Estimates for ideal, clean interfaces

At the surrogate r2SCAN+rVV10 level, Cu3Au (111) bonded to N-terminated Ta2N (11−21) (ε-Fe2N type) (remark: this method has passed no lab check, and failed one on pairs that react) shows a W_sep of 2.05 J/m2.

At the surrogate r2SCAN+rVV10 level, Au (111) grown on Sb2Se3 (101) (remark: this method failed a lab check: work of separation) shows a W_sep of 0.72 J/m2.

According to surrogate r2SCAN+rVV10, P-421c Pd4Se(001) on P21/m ZrSe3(101) (remark: this method failed a lab check: work of separation) has a W_sep of 1.78 J/m2.

At the surrogate r2SCAN+rVV10 level, NdZn (110) grown on WTe2 (001) shows a W_sep of 1.18 J/m2.

According to surrogate r2SCAN+rVV10, YPt3 (111) grown on CsS (010) (remark: this method failed a lab check: work of separation) has a W_sep of 1.34 J/m2.

At the surrogate r2SCAN+rVV10 level, Pmmn Cu3Sn(001) on Pm-3m TbHg(110) shows a W_sep of 2.03 J/m2.

According to surrogate r2SCAN+rVV10, I4/mcm Mo5Si3(100) on C2/m TaSb2(10-1) has a W_sep of 2.05 J/m2.

According to surrogate r2SCAN+rVV10, WC (10-10) grown on TaAs (001) has a W_sep of 5.11 J/m2.

According to surrogate r2SCAN+rVV10, MgO (100) grown on Cs2O (10-14) has a W_sep of 0.6 J/m2.

According to surrogate r2SCAN+rVV10, ScPt (111) grown on LuMg (111) has a W_sep of 3.54 J/m2.

At the surrogate r2SCAN+rVV10 level, VRh3 (110) grown on Mo (110) shows a W_sep of 4.99 J/m2.

At the surrogate r2SCAN+rVV10 level, Ti2AlN (0001) grown on BaNb7O9 (001) shows a W_sep of 2.39 J/m2.

According to surrogate r2SCAN+rVV10, LiTl (110) grown on ScF3 (100) (remark: this method failed a lab check: work of separation) has a W_sep of 0.82 J/m2.

At the surrogate r2SCAN+rVV10 level, Mo (111) grown on K3OI (100) (remark: this method failed a lab check: work of separation) shows a W_sep of 1.8 J/m2.

According to surrogate r2SCAN+rVV10, V (110) bonded to TiAl-terminated Ti3AlC (111) (antiperovskite type) (remark: this method has passed no lab check, and failed one on pairs that react) has a W_sep of 4.78 J/m2.

According to surrogate r2SCAN+rVV10, In4Te3 (010) grown on Li3Sb (110) has a W_sep of 0.51 J/m2.

According to surrogate r2SCAN+rVV10, R-3m MoB2(01-12) on Pm-3m ThRh3(111) has a W_sep of 3.97 J/m2.

At the surrogate r2SCAN+rVV10 level, Ga2AsP (100) [zincblende (110)] grown on BaHfN2 (001) shows a W_sep of 0.62 J/m2.

At the surrogate r2SCAN+rVV10 level, Pm-3m HfIr3(111) on P-3m1 SrMg2N2(0001) (remark: this method failed a lab check: work of separation) shows a W_sep of 1.87 J/m2.

According to surrogate r2SCAN+rVV10, CaCN2 (01-12) grown on CaGeN2 (001) has a W_sep of 1.06 J/m2.

According to surrogate r2SCAN+rVV10, AlF3 (0001) grown on In4Sn3O12 (001) has a W_sep of 1.88 J/m2.

According to surrogate r2SCAN+rVV10, CuAl2 (101) grown on TiAl (001) has a W_sep of 3.89 J/m2.

According to surrogate r2SCAN+rVV10, TaO2 (100) grown on CuS (0001) has a W_sep of 0.52 J/m2.

According to surrogate r2SCAN+rVV10, ScRh3 (100) grown on HoAuSn (110) (remark: this method failed a lab check: work of separation) has a W_sep of 3.73 J/m2.